Neural-network predictions for known or invented materials (not first-principles results).

When rhombohedral Cu₂C₃ (R3̄m) is calculated with ML-r²SCAN, the B0 is 155 GPa.
When cubic NbV₂O₇ (Pa3̄) is calculated with ML-r2SCAN+U, the B0 is 83 GPa.
When rhombohedral Sr₂GeAs₄Se₉S (R3̄m) is calculated with ML-r2SCAN+rVV10, the B0 is 39.8 GPa.
When tetragonal Rh₇Tl (P4/mmm) is calculated with ML-r²SCAN, the B0 is 220 GPa.
When hexagonal Sr₁₄In₂Sn₁₅O₉ (P6₃/m) is calculated with ML-r²SCAN, the B0 is 46.5 GPa.
When orthorhombic Na₅HoO₄ (Pbca) is calculated with ML-r²SCAN, the B0 is 54 GPa.
We ran ML-r2SCAN+rVV10 on monoclinic K₃BAs₂ (C2/c) and found that its B0 is 19.7 GPa.
We ran ML-r²SCAN on Pd15Cu4Ag (R-3) and found that its B0 is 177 GPa.
We ran ML-r2SCAN+rVV10 on TlGaS2 (R-3m) and found that its B0 is 60 GPa.
We ran ML-r²SCAN on orthorhombic LuIn₂Ge₃Te₄Pt₂ (Immm) and found that its B0 is 74 GPa.
We ran ML-r²SCAN on orthorhombic Sr₂Ca₄Mg₅Pd₅ (Immm) and found that its B0 is 43.0 GPa.
We ran ML-r²SCAN on cubic LuZr₂₆O₅₄ (Fm3̄m) and found that its B0 is 214 GPa.
We ran ML-r²SCAN on tetragonal KBaP (P4/nmm) and found that its B0 is 22.4 GPa.
When tetragonal TiCoGa₅ (P4/mmm) is calculated with ML-r²SCAN, the B0 is 121 GPa.
When Cs2Pd3Se4 (Fmmm) is calculated with ML-r2SCAN+rVV10, the B0 is 24.9 GPa.
We ran ML-r²SCAN on cubic NiPdZnGa (F4̄3m) and found that its B0 is 166 GPa.
We ran ML-r2SCAN+rVV10 on Zn2Cd2Te3Se (Pmm2) and found that its B0 is 49.8 GPa.
When tetragonal SrIn₆Ga₃Pb₈ (P4/mmm) is calculated with ML-r²SCAN, the B0 is 39.2 GPa.
When tetragonal HoGa₂Ge₂C (I4/mmm) is calculated with ML-r²SCAN, the B0 is 94 GPa.
When Zr2TaC2 (R-3m) is calculated with ML-r²SCAN, the B0 is 186 GPa.
We ran ML-r²SCAN on La4CoSn (C2/m) and found that its B0 is 37.7 GPa.
We ran ML-r²SCAN on monoclinic Zr₃In₃Al (C2/m) and found that its B0 is 98 GPa.
We ran ML-r²SCAN on hexagonal RbSc₃Po₄ (P6₃/mmc) and found that its B0 is 36.7 GPa.
We ran ML-r2SCAN+D4 on orthorhombic Sr₅Sn₂As₆ (Pbam) and found that its B0 is 43.1 GPa.